ML-r2SCAN+rVV10 with HSE06 band edges gives N replacing Se in Ge₂Se₅ [No. 5] (under the most favorable growth conditions for the defect) (remark: further charges may be stable) a formation energy with Fermi level at valence band top (charge 0) of 3.12 eV. ML-r2SCAN with HSE06 band edges predicts that Mn replacing B in GaBeBO₄ [No. 146] (under the most favorable growth conditions for the defect) (remark: further charges may be stable) has a formation energy with Fermi level at valence band top (charge 0) of 1.45 eV. ML-r2SCAN+rVV10 with HSE06 band edges predicts that Ni replacing Li in TiInLiAgTe₄ [No. 82] (under the most favorable growth conditions for the defect) (remark: further charges may be stable) has a formation energy with Fermi level at valence band top (charge 0) of 0.70 eV. ML-r2SCAN+rVV10 with HSE06 band edges predicts that a native Tl interstitial in TmTlTe₂ [No. 166] (under the most favorable growth conditions for the defect) (remark: further charges may be stable) has a formation energy with Fermi level at valence band top (charge 0) of 2.25 eV.